Au$_{2}$Sn$_{2}$Sr (space group P2$_{1}$/m) by ML-r²SCAN -> bulk modulus K 69 GPa
Pd4Ag3H3 (space group R-3m) by ML-r2SCAN+rVV10 -> bulk modulus K 150 GPa
MnSe$_{3}$TlY (space group Cmcm) by ML-r2SCAN+rVV10 -> bulk modulus K 31.5 GPa
TeSO5 (space group P-1) by ML-r²SCAN -> bulk modulus K 35.4 GPa
AuIr$_{7}$N$_{16}$ (space group P1) by ML-r²SCAN -> bulk modulus K 323 GPa
Ni$_{4}$P$_{4}$Ti$_{5}$ (space group I4/m) by ML-r²SCAN -> bulk modulus K 197 GPa
AlFeGe$_{6}$ (space group Amm2) by ML-r²SCAN -> bulk modulus K 77 GPa
Ag$_{6}$In$_{3}$Zn (space group P2$_{1}$/m) by ML-r²SCAN -> bulk modulus K 85 GPa
CoFeLi$_{3}$S$_{4}$ (space group Cm) by ML-r2SCAN+rVV10 -> bulk modulus K 43.2 GPa
As$_{3}$O$_{11}$Pb$_{3}$ (space group Pn$\bar{3}$) by ML-r²SCAN -> bulk modulus K 76 GPa
Co$_{3}$H$_{19}$Mg$_{6}$Nb (space group Cmmm) by ML-GGA-PBEsol -> bulk modulus K 80 GPa
Mn3Cr4Co3O14 (space group P21) by ML-r2SCAN+U -> bulk modulus K 190 GPa
Hf2GeO3N2 (space group P4/mcc) by ML-r²SCAN -> bulk modulus K 224 GPa
CdCu$_{7}$Hg$_{7}$Te$_{23}$Y$_{7}$ (space group P$\bar{1}$) by ML-r2SCAN+rVV10 -> bulk modulus K 42.6 GPa
Ni$_{3}$Pd$_{2}$Si$_{2}$Ti (space group Cmcm) by ML-r²SCAN -> bulk modulus K 197 GPa
Al$_{3}$Ni$_{2}$Sc (space group P6/mmm) by ML-r²SCAN -> bulk modulus K 132 GPa